| Formula | Symmetry | Theory | Remark | Estimated band gap [eV] |
|---|---|---|---|---|
| Ga$_{2}$SiN$_{3}$ | Pnnm | ML-HSE06 | - | 3.4 |
| K$_{2}$SnSe$_{3}$ | P2$_{1}$/c | ML-HSE06 | - | 2.6 |
| Co4Y3InF16 | P-4 | ML-HSE06 | - | 3.6 |
| Zr$_{3}$H$_{5}$C$_{3}$SN$_{3}$O | I$\bar{4}$ | ML-HSE06 | - | 2.5 |
| Na$_{5}$ScBe$_{3}$Te$_{3}$S$_{4}$ | Fmmm | ML-HSE06 | - | 2.1 |
| AgGaAlO$_{3}$(OH) | Pmn2$_{1}$ | ML-HSE06 | - | 3.2 |
| zirconium monotelluride (ZrTe) | P$\bar{3}$m1 | ML-HSE06 | - | 0.0 |
| KTmHgS$_{3}$ | Cmcm | ML-HSE06 | 4f levels left out | 2.8 |
| SbBSe4 | P41212 | ML-HSE06 | - | 1.2 |
| Ga$_{4}$GeTe$_{12}$ | Pnnm | ML-evGW0 | - | 1.2 |
| YAlI$_{2}$O$_{2}$ | Pca2$_{1}$ | ML-HSE06 | - | 3.8 |
| NiSnSiO$_{5}$ | P2$_{1}$/m | ML-HSE06 | - | 3.8 |
| NbRu$_{2}$MoO$_{6}$ | R3 | ML-HSE06 | - | 0.9 |
| Ti$_{3}$V$_{4}$Pb$_{2}$O$_{9}$ | P$\bar{4}$m2 | ML-HSE06 | - | 0.2 |
| Al$_{3}$AsS$_{3}$ | Cm | ML-HSE06 | - | 2.3 |
| Fe$_{4}$W$_{2}$O$_{9}$ | P$\bar{6}$m2 | ML-HSE06 | - | 1.0 |